Properties predicted by machine learning for known or invented materials:

Calculations on C20H14Cl2 (P21/c) with ML-r²SCAN with spin–orbit coupling yield a spin splitting of the valence band of 0.00 meV.
With ML-r²SCAN with spin–orbit coupling, we obtain for AlAsS4 (P-42c) a spin splitting of the valence band of 0.17 meV.
Calculations on ordered Na0.25Li2.75P (R-3m) with ML-r²SCAN with spin–orbit coupling yield a spin splitting of the valence band of 0.00 meV.
With ML-r²SCAN with spin–orbit coupling, we obtain for Cs5BaAtSeBr4 (R-3m) a spin splitting of the valence band of 0.00 meV.
With ML-r²SCAN with spin–orbit coupling, we obtain for Y7GaO12 (C2/c) a spin splitting of the valence band of 0.00 meV.
With ML-r²SCAN with spin–orbit coupling, we obtain for CaAu2I8 (I422) a spin splitting of the valence band of 1.22 meV.
Calculations on YGa2CrS6 (C2/c) with ML-r²SCAN with spin–orbit coupling yield a spin splitting of the valence band of 0.00 meV.
Calculations on HfSb2O5 (P1) with ML-r²SCAN with spin–orbit coupling yield a spin splitting of the valence band of 7.09 meV.
Calculations on SrZn2H6 (C2/c) with ML-r²SCAN with spin–orbit coupling yield a spin splitting of the valence band of 0.00 meV.
Calculations on KHg2GaS4 (P42/mnm) with ML-r²SCAN with spin–orbit coupling yield a spin splitting of the valence band of 0.00 meV.
Calculations on Se9S (P3121) with ML-r²SCAN with spin–orbit coupling yield a spin splitting of the valence band of 20.02 meV.
With ML-r²SCAN with spin–orbit coupling, we obtain for Tl3AsTe3 (P213) a spin splitting of the valence band of 38.34 meV.
Calculations on DyAg3Bi2Se6 (Cm) with ML-r²SCAN with spin–orbit coupling yield a spin splitting of the valence band of 22.46 meV.
Calculations on ordered Rb1.75Na0.25PbO3 (I-42m) with ML-r²SCAN with spin–orbit coupling yield a spin splitting of the valence band of 0.05 meV.
Calculations on NaAl2PN4 (I-42m) with ML-r²SCAN with spin–orbit coupling yield a spin splitting of the valence band of 0.06 meV.
Calculations on ordered KHg2I2.5Cl2.5 (P-3m1) with ML-r²SCAN with spin–orbit coupling yield a spin splitting of the valence band of 0.00 meV.
Calculations on Sr8Al4GaSnBi8Te5 (C2/m) with ML-r²SCAN with spin–orbit coupling yield a spin splitting of the valence band of 0.00 meV.
With ML-r²SCAN with spin–orbit coupling, we obtain for As2Te2S (P-1) a spin splitting of the valence band of 0.00 meV.
With ML-r²SCAN with spin–orbit coupling, we obtain for Ca4PtPd3O12 (P4/m) a spin splitting of the valence band of 0.00 meV.
With ML-r²SCAN with spin–orbit coupling, we obtain for B10H7N3 (P-1) a spin splitting of the valence band of 0.00 meV.
Calculations on RbP5 (Pnma) with ML-r²SCAN with spin–orbit coupling yield a spin splitting of the valence band of 0.00 meV.
Calculations on YLuTiO5 (P21/c) with ML-r²SCAN with spin–orbit coupling yield a spin splitting of the valence band of 0.00 meV.
Calculations on B2H4CdI8O2 (P-1) with ML-r²SCAN with spin–orbit coupling yield a spin splitting of the valence band of 0.00 meV.
With ML-r²SCAN with spin–orbit coupling, we obtain for BaZnOS (barium zinc oxysulfide) (P63mc) a spin splitting of the valence band of 0.01 meV.